Compound; Space group; System; Functional; Remark; Trap level Et − Ev (0/−) [eV]
InCuGeSe4; I-4, No. 82; F_Se; ML-r2SCAN+rVV10 with HSE06 band edges; further charges may be stable; 1.06
Pa2RbFrTe6; Fm-3m, No. 225; Al_Pa; ML-r2SCAN+rVV10 with HSE06 band edges; further charges may be stable; 0.17